amorphous AlTe3 was studied in ML-r²SCAN+rVV10 (remark: a learned potential made the glass), where its formation energy equals -0.19 eV/atom.